Every entry in this file is a machine-learned estimate of what the listed functional would return, not a calculated or measured result. Some random noise has been added.

The short answer is that the surrogate r2SCAN+rVV10 film-substrate work of separation (including relaxation, with the impurity remaining on the surface where it is more stable) for Li(110) bonded to anti-CdI2-type Ta2C(0001) with N at an areal density of 3.7 nm^-2 in between (remark: this method has passed no lab check, and failed one on pairs that react) is 2.8 J/m2.
According to surrogate r2SCAN, the dopant segregation energy (positive if the dopant prefers the semiconductor interior to every interface site) for Ga on Si(110) with one Ag atom in an interstitial position at the interface (remark: an idealized interface) equals -2.4 eV.
The surrogate r2SCAN bulk-to-interface segregation energy for the Sc_i defect placed at the V3Ge (relaxed from COD 1538974)-on-Si(111) interface (remark: an idealized interface) is -2.9 eV.
Estimated defect-pair binding energy (all species neutral, positive for attraction) for the nearest-neighbour pair of a single Mo interstitial and vanadium occupying one Ga site in zinc-blende GaP (surrogate HSE06): 2.1 eV.
Going by surrogate HSE06, the defect-defect binding energy for an extra vanadium atom between lattice sites as a nearest neighbour of the F_S substitutional defect in bulk 2H-MoS2 (remark: all defects neutral) should be 1.41 eV.
According to surrogate r2SCAN, the bulk-to-interface transfer energy (dopant energy at the best interface site minus that in the semiconductor) for Si on the Ge sublattice located at the Ge(110)/C49-TiSi2 (C49) boundary (remark: an idealized interface) equals -0.6 eV.
The predicted interstitial trapping energy (energy before capture minus energy after, neutral charge states throughout) for one Pt atom in an interstitial position held at a vacancy decorated with three Ga on adjacent substitutional sites in silicon, using surrogate HSE06, is 3.6 eV.
What does surrogate r2SCAN give for the minimum segregation energy (interface minus semiconductor interior, at the most favourable site) of C on a host lattice site where HfGe (FeB type) meets Si(001) (remark: an idealized interface)? -0.8 eV.
This section concerns Ta substituting for Si directly beside substitutional F on the Ge site in SiGe (F-43m) (remark: all defects neutral), whose defect-defect binding energy in surrogate HSE06 is about 2.77 eV.
For one C atom in an interstitial position at the interface between AgZn and Si(111) (remark: an idealized interface), we find the surrogate r2SCAN bulk-to-interface segregation energy to be -1.84 eV.
Surrogate HSE06 puts the binding energy (neutral pair relative to its separate neutral parts, positive if bound) for a complex of an extra Ta atom between lattice sites and the As-on-Ca substitution at nearest-neighbour separation in fluorite CaF2 at 3.4 eV.
For one Bi atom in place of a host Si atom at the boundary between Si(111) and a film of Er (hcp) (remark: an idealized interface), the best-site segregation energy expected from surrogate r2SCAN is -0.3 eV.
